Estimated by a model fitted to DFT

Q: What does surrogate HSE06 give for B on Mg's site next to Br on O's site in rock-salt MgO?
A: The binding energy of the neutral pair is 2.62 eV.

Task: estimate the ML-HSE06 result for B substituting for Si paired with a Cr_i interstitial in α-quartz SiO2 in P3221.
Answer: binding energy for B_Si(-1) + Cr_i(+2) → B_Si–Cr_i(+1) 3.77 eV

Q: What does ML-estimated HSE06 give for Au on Si's site next to Bi on C's site in 3C-SiC?
A: The complex binding energy with E_F at mid-gap is 1.97 eV.

Task: estimate the ML-predicted HSE06 result for a vacancy left by a missing Ga atom as a nearest neighbour of one Se atom in place of a host Sb atom in cubic GaSb.
Answer: neutral complex dissociation energy 1.5 eV